Learned estimates of DFT results for possibly hypothetical materials (not simulated directly):

Calculations on rhombohedral InSc2S (R-3m, rhombohedral) with ML-DFT (r2SCAN) yield a mean linear CTE at room temperature of 12.0 ×10⁻⁶ K⁻¹.
With ML-r2SCAN+rVV10, we obtain for Fe4Co2As3P9 (Pm) a mean linear CTE at room temperature of 7.3 ×10⁻⁶ K⁻¹.